These calculated values have been blurred a little, so none is exact.

Property: work of separation (WoS); system: Nb2AlC (0001) on a Ca (111) substrate; approximate r2SCAN+rVV10 value: about 2.3 J/m².
Result for P63/mmc WSe2(0001) on Fm-3m Na2S(111), approximate r2SCAN+rVV10 level, work of separation (WoS): about 0.44 J/m².
The approximate r2SCAN+rVV10 result for the work of separation (WoS) of P (010) on a CuInO2 (01-12) substrate is 0.8 J/m².
The interfacial cleavage energy that approximate r2SCAN+rVV10 assigns to CuPd (110)/MgO (001) (rock salt structure) (remark: this method failed a lab check: a work of adhesion's change between two substrates) is 0.87 J/m².
The approximate r2SCAN+rVV10 functional places the interfacial cleavage energy for Sn(100) on TaN(10−11) (ε-TaN structure) at about 1.8 J/m².
With approximate r2SCAN+rVV10, the work of separation (WoS) for P63/mmc Zr(0001) on P42/mnm TaO2(100) is 3.2 J/m².
Property: work of separation (WoS); system: R-3m GeSb2Te4(0001) on I-42m Ag2ZnSnS4(110); approximate r2SCAN+rVV10 value: 0.35 J/m².
Note that the approximate r2SCAN+rVV10 work of separation (WoS) for NbC (100) on a TiAl3 (001) substrate is 3.26 J/m².
Based on approximate r2SCAN+rVV10, the work of separation (WoS) for SnO (001) on a BaAu2P4 (001) substrate is estimated at 0.69 J/m².
Our approximate r2SCAN+rVV10 estimate of the work of separation (WoS) for PaAs (100) on a ZrCl2 (0001) substrate (remark: this method failed a lab check: work of separation) is 0.26 J/m².
